Machine-learning estimates, not calculations

Crystal	Method	Remark	Interfacial work of separation [J/m²]
NiSb₂(010) [Pnnm] on a CaZn₂As₂(101̄1) [P3̄m1] substrate	estimated r2SCAN+rVV10	this method failed a lab check: work of separation	0.5
SrMg₂As₂(0001) [P3̄m1] on a SiS₂(010) [Ibam] substrate	estimated r2SCAN+rVV10	-	0.3